Approximate values from a learned model for known or invented materials:

Calculations on hexagonal CuLaPt₂ in P6₃/mmc, #194 with ML-r²SCAN (remark: without LO-TO splitting) yield a highest Γ-point phonon frequency of 201 cm^-1.
With ML-r²SCAN, we obtain for orthorhombic BaMgAg₄(010) in Cmmm, #65 a γ_surf of 0.65 J/m^2.
With ML-r2SCAN+rVV10, we obtain for monoclinic C₁₁H₁₃BrO in P2₁, #4 a heat of formation of -0.11 eV per atom.
Calculations on orthorhombic HfZrN in Imma, #74 with ML-r²SCAN yield a resistivity ρ at 300 K of 41.4 μΩ·cm.